Output of a DFT surrogate

(01-14) AlSi<sub>2</sub>S surface (P-3m1) by ML-r2SCAN meta-GGA => ionization energy 5.0 eV
Ba<sub>2</sub>La<sub>4</sub>Sn<sub>3</sub>O<sub>2</sub> (I4/mmm) by ML-r2SCAN meta-GGA => estimated band gap 0.0 eV
Mg<sub>2</sub>Y/BeTe(001) Schottky contact by ML-r2SCAN meta-GGA => interface energy -0.8 J/m²
Y<sub>5</sub>Mn<sub>2</sub>Al<sub>5</sub>Pt<sub>9</sub> (P4/mmm) by ML-r2SCAN meta-GGA => formation energy -1.1 eV per atom